Q: What does ML-HSE06 give for LaNaO6WZn in C2/c?
A: The electronic permittivity is 4.15.

Q: What does ML-r2SCAN+rVV10 give for glassy Sb0.49Te0.34In0.17 (remark: a learned potential made the glass)?
A: The Young's modulus is 29.1 GPa.

Task: estimate the ML-r2SCAN result for HfTi4C6 in Cmcm.
Answer: shear modulus 165 GPa

Task: estimate the ML-r2SCAN result for Re2S2Ti in C2/c.
Answer: plasma frequency 1.66 eV

Task: estimate the ML-r2SCAN+rVV10 result for InLa3O(100) surface in Pm-3m.
Answer: surface energy 1.08 J/m²

Task: estimate the ML-r2SCAN result for CrIr5 in Cmmm.
Answer: formation energy -0.12 eV per atom

Task: estimate the ML-r2SCAN+rVV10 with HSE06 band edges result for R-3m Sr2NBr(10-14) on I41/amd TiO2(112).
Answer: valence offset (film less substrate) 2.83 eV

Q: What does ML-r2SCAN+rVV10 give for PbPd5Y in P4/mmm?
A: The predicted band gap is 0.00 eV.

Task: estimate the ML-r2SCAN result for Os3Y/a-Al2O3, interfacial oxygen 4.5 nm⁻² (remark: a learned potential made the glass; this method failed a lab check).
Answer: effective work function 3.92 eV

Q: What does ML-r2SCAN give for NiSi2 in contact with GaN(10-10)?
A: The interface energy is 1.31 J/m².

Q: What does ML-r2SCAN with HSE06 band edges give for a missing O atom (VO) in Ca2HfO6Sn in P2_1/c (remark: further charges may be stable)?
A: The transition level above valence band (+1/0) is 3.12 eV.

Q: What does ML-r2SCAN+rVV10 give for Ce5S6 in R-3m?
A: The shear modulus is 38.2 GPa.

Q: What does ML-r2SCAN+rVV10 give for CdCuGeInS4 in I-4?
A: The electron effective mass is 0.216 electron masses.

Q: What does ML-r2SCAN+rVV10 give for CuK4RbSe2 in P6_3/mmc?
A: The electron effective mass is 0.48 electron masses.

Q: What does ML-r2SCAN+rVV10 with HSE06 band edges give for R-3 CrCl3(0001) on P63/mmc Sc2O2S(0001)?
A: The valence offset (film less substrate) is -2.61 eV.

Task: estimate the ML-r2SCAN result for La2Os(110) surface in Pnma.
Answer: work function 2.62 eV

Q: What does ML-r2SCAN+rVV10 give for the Pb(111)–CoSi(110) (FeSi structure) interface (remark: this method failed a lab check)?
A: The work of separation is 1.32 J/m².

Q: What does ML-r2SCAN give for ordered Mo0.5W0.5PdRh in Cmcm (remark: without LO-TO splitting)?
A: The highest zone-center phonon is 246 cm⁻¹.

Q: What does ML-r2SCAN+U give for Ge2O6Te(201) surface in P4_2/mnm?
A: The surface energy is 0.42 J/m².

Task: estimate the ML-r2SCAN result for an amorphous SiO2/HfO2 stack with an oxide layer whose cations are 50% polonium and 50% tantalum (remark: a learned potential made the glass; this method failed a lab check; the HfO2 is largely crystalline).
Answer: threshold shift -0.803 V

Task: estimate the ML-r2SCAN result for WRe2C in P3m1.
Answer: bulk modulus 364 GPa

Task: estimate the ML-HSE06 + SOC result for Ge/Al0.0625Ga0.9375As0.25P0.75 on Ge(110) (remark: this method failed a lab check).
Answer: hole barrier from the first layer into the second 0.85 eV

Q: What does ML-r2SCAN and r2SCAN+rVV10 give for Ga2SiS5 in I-42d?
A: The electronic permittivity is 5.29.

Q: What does ML-r2SCAN give for amorphous SiO2/HfO2 with an oxide layer of 75% Ti and 25% W (remark: a learned potential made the glass; this method failed a lab check; the HfO2 is largely crystalline)?
A: The threshold shift is -0.150 V.